Estimated by a model fitted to DFT

estimated r²SCAN+rVV10 run on P-3m1 Ge2Sb2Te5(0001) on R-3m LaCuO2(01-12) finished: interface separation energy = 0.42 J m⁻²
estimated r²SCAN+rVV10 run on Ibam Ba2ZnBi2(010) on I4/mcm Ba3SiO5(001) finished: interface separation energy = 0.79 J m⁻²
estimated r²SCAN+rVV10 run on orthorhombic CuTe(001)/tetragonal YSi2(001) stack finished: interface separation energy = 0.44 J m⁻²
estimated r²SCAN+rVV10 run on AlB2-type YSi2(11-20)/CsCl-type HoHg(111) stack finished: interface separation energy = 1.99 J m⁻²
estimated r²SCAN+rVV10 run on orthorhombic Pb3O4(100)/cubic Rb2PtCl6(100) stack finished: interface separation energy = 0.21 J m⁻²
estimated r²SCAN+rVV10 run on K(110)/CaO(001) interface (remark: this method failed a lab check: a work of adhesion's change between two substrates) finished: work of interfacial separation per unit area = 0.26 J m⁻²
estimated r²SCAN+rVV10 run on P63/mmc NiAs(10-10) on Fm-3m Co2MnSn(110) finished: interface separation energy = 2.28 J m⁻²
estimated r²SCAN+rVV10 run on hexagonal AlB2(0001)/hexagonal Hf5Ge3(0001) stack finished: interface separation energy = 3.57 J m⁻²
estimated r²SCAN+rVV10 run on I41/amd Sn(100) on Pmmm KAuO2(001) (remark: this method failed a lab check: work of separation) finished: interface separation energy = 0.3 J m⁻²
estimated r²SCAN+rVV10 run on tetragonal Rb2HgO2(110)/cubic AlP(110) stack finished: interface separation energy = 0.96 J m⁻²
estimated r²SCAN+rVV10 run on Cmcm Nb2B3(010) on P3121 Se(10-10) (remark: this method failed a lab check: work of separation) finished: interface separation energy = 3.42 J m⁻²
estimated r²SCAN+rVV10 run on tetragonal Fe2B(211)/hexagonal TaB2(10-12) stack finished: interface separation energy = 3.94 J m⁻²
estimated r²SCAN+rVV10 run on hexagonal NbAu2(11-20)/rhombohedral BaTiO3(11-20) stack (remark: this method failed a lab check: work of separation) finished: interface separation energy = 1.4 J m⁻²
estimated r²SCAN+rVV10 run on hexagonal Zr5Si3(10-11)/cubic ScAl3(110) stack finished: interface separation energy = 2.93 J m⁻²
estimated r²SCAN+rVV10 run on rock-salt HoS(100)/hexagonal AlN(10-10) stack (remark: this method failed a lab check: work of separation) finished: interface separation energy = 1.41 J m⁻²
estimated r²SCAN+rVV10 run on Hf(0001)/La2SiO5(100) interface (remark: this method failed a lab check: a work of adhesion's change between two substrates) finished: work of interfacial separation per unit area = 1.56 J m⁻²
estimated r²SCAN+rVV10 run on Fd-3m LuRh2(111) on P-31m Ta2N(0001) finished: interface separation energy = 6.08 J m⁻²
estimated r²SCAN+rVV10 run on tetragonal SrS2(001)/orthorhombic Rh2S3(100) stack finished: interface separation energy = 1.21 J m⁻²
estimated r²SCAN+rVV10 run on tetragonal Ba2ZnN2(101)/tetragonal NiF2(110) stack finished: interface separation energy = 0.62 J m⁻²
estimated r²SCAN+rVV10 run on tetragonal Nb3B2(100)/tetragonal Ta2Ni(110) stack finished: interface separation energy = 4.77 J m⁻²
estimated r²SCAN+rVV10 run on hcp Lu(10-10)/fcc Cu(100) stack finished: interface separation energy = 3.28 J m⁻²
estimated r²SCAN+rVV10 run on cubic ScAl3(111)/monoclinic ScAl3N4(010) [wurtzite (11-20)] stack (remark: this method failed a lab check: work of separation) finished: interface separation energy = 1.8 J m⁻²
estimated r²SCAN+rVV10 run on orthorhombic CoGe2(111)/L21 Co2FeAl(111) stack finished: interface separation energy = 3.51 J m⁻²
estimated r²SCAN+rVV10 run on cubic antiperovskite Ca3PN(110)/tetragonal MnF2(100) stack finished: interface separation energy = 1.34 J m⁻²